Estimated by a model fitted to DFT

perovskite NdRhO3(100) on top of monoclinic LaTaO4(001) by ML-estimated r²SCAN+rVV10 → interface separation energy 1.9 J m⁻²
Fm-3m PtSn2(111) on Fm-3m NaCl(110) by ML-estimated r²SCAN+rVV10 (remark: this method failed a lab check: work of separation) → interface separation energy 0.3 J m⁻²
orthorhombic ZrGe2(010) on top of hexagonal PbI2(0001) [4H polytype] by ML-estimated r²SCAN+rVV10 (remark: this method failed a lab check: work of separation) → interface separation energy 0.7 J m⁻²
Im-3m Mo(100) on Pnma HfSi(210) by ML-estimated r²SCAN+rVV10 → interface separation energy 3.9 J m⁻²